Estimates, from a fitted model

Columns: ML-estimated band gap energy [eV]; ML-estimated linear thermal expansion coefficient [10⁻⁶/K]; ML-estimated formation enthalpy [eV/atom]; ML-estimated volume per atom [Å³]; ML-estimated hardness [GPa]
hexagonal Pr$_3$Cu$_{0.04}$S$_{0.96}$Cl$_3$O$_6$ (P6$_3$/m) = 4.1, 15.5, -2.98, 16.68, 3.23
PrGa(PO4)2 = 6.2, 8.4, -2.91, 12.19, 7.9
Ca0.5Sr0.5O = 6.1, 13.1, -3.18, 15.38, 5.4
GdBa$_8$Si$_2$SbO$_8$ = 1.7, 14.7, -2.60, 24.0, 3.97
Sr$_2$Co$_{0.95}$Mg$_{0.05}$WO$_6$ = 2.4, 10.7, -2.65, 12.37, 8.1
CuSrB$_2$O$_5$ = 2.7, 10.8, -2.47, 11.81, 7.2
Ba3Sn0.92Si0.08As2Se8 = 1.3, 16.9, -1.16, 29.8, 1.57
Ca$_3$Fe$_2$O$_5$Cl$_{1.95}$I$_{0.05}$ = 2.1, 14.1, -2.55, 14.44, 3.47